formula & space group & system & theory & remark & result \\
\hline
BaLiB$_3$S$_6$ & No. 9 & - & ML-r2SCAN+rVV10 & - & isotopically pure average lattice thermal conductivity at 300 K (r2SCAN, BTE) 0.75 W/(m K) \\
Sr9Al2GaP9 & P21/c & (100) surface & ML-r2SCAN & - & ionization potential (IP) 3.35 eV \\
non-crystalline Hf–Al–O (22.4 at.% Hf, 13.1 at.% Al and 64.5 at.% O) & - & - & ML-r2SCAN & a learned potential made the glass & static relative permittivity ε$_r$ 15.6 \\
Li$_2$TeO$_4$ & No. 167 & - & ML-r2SCAN & - & G 54 GPa \\
non-crystalline GeBC (atomic ratio Ge:B:C = 54:36:10) & - & - & ML-r2SCAN & a learned potential made the glass; the modulus is about 15% above a fully relaxed glass's & E 112 GPa \\
Ca3TiO5 & R-3m & - & ML-r2SCAN & - & electron band mass 2.02 mₑ \\
Y3Nb6SbTeS2 & P-3m1 & - & ML-r2SCAN & - & ΔE$_f$ -0.88 eV atom⁻¹ \\
BaGaFeO$_3$F$_2$ & No. 176 & - & ML-GW (G0W0@r2SCAN) & - & predicted band gap 4.03 eV \\